amorphous Te39Ge31S30 was studied in ML-r2SCAN+rVV10 (remark: a learned potential made the glass), where its formation energy equals -0.1 eV/atom.
amorphous S35Ge26Sb22Ga17 was studied in ML-r2SCAN+rVV10 (remark: a learned potential made the glass), where its formation energy equals -0.2 eV/atom.
amorphous Ta43Cu27Zr17Mo13 was studied in ML-r2SCAN (remark: a learned potential made the glass), where its formation energy equals 0.2 eV/atom.
Within ML-r2SCAN+rVV10, amorphous S82P13Ge5 (remark: a learned potential made the glass) is found to have a formation energy of -0.1 eV/atom.
Within ML-r2SCAN, amorphous Co79Hf21 (remark: a learned potential made the glass) is found to have a formation energy of -0.1 eV/atom.
amorphous TiO2-HfO2 (43 mol% HfO2, balance TiO2) was studied in ML-r2SCAN+rVV10 (remark: a learned potential made the glass), where its formation energy equals -3.5 eV/atom.
Within ML-r2SCAN, amorphous Mg70P25Zr5 (remark: a learned potential made the glass) is found to have a formation energy of -0.4 eV/atom.
Within ML-r2SCAN+rVV10, amorphous Se43Ti29As23Sb5 (remark: a learned potential made the glass) is found to have a formation energy of -0.7 eV/atom.
Within ML-r2SCAN+rVV10, amorphous TiO2-Nb2O5 (29 mol% Nb2O5, balance TiO2) (remark: a learned potential made the glass) is found to have a formation energy of -3.1 eV/atom.
amorphous Y2O3-GeO2-MgO (29.3 mol% MgO and 27.4 mol% Y2O3, balance GeO2) was studied in ML-r2SCAN+rVV10 (remark: a learned potential made the glass), where its formation energy equals -2.9 eV/atom.
amorphous Zr32Ta30Se22Ge16 oxide was studied in ML-r2SCAN+rVV10 (remark: a learned potential made the glass), where its formation energy equals -2.7 eV/atom.
Within ML-r2SCAN+rVV10, amorphous Ta63Ag31La6 oxide (remark: a learned potential made the glass) is found to have a formation energy of -2.7 eV/atom.
amorphous Ta2O5-TiO2-La2O3 (32.3 mol% Ta2O5 and 21.5 mol% La2O3, balance TiO2) was studied in ML-r2SCAN+rVV10 (remark: a learned potential made the glass), where its formation energy equals -3.4 eV/atom.
Within ML-r2SCAN, amorphous Fe54B23Cr23 (remark: a learned potential made the glass) is found to have a formation energy of 0.1 eV/atom.
amorphous Si68Ca17Al15 oxide was studied in ML-r2SCAN+rVV10 (remark: a learned potential made the glass), where its formation energy equals -3.1 eV/atom.
Within ML-r2SCAN+rVV10, amorphous HfO2-Nb2O5-Ta2O5 (22.9 mol% Nb2O5 and 16 mol% Ta2O5, balance HfO2) (remark: a learned potential made the glass) is found to have a formation energy of -3.2 eV/atom.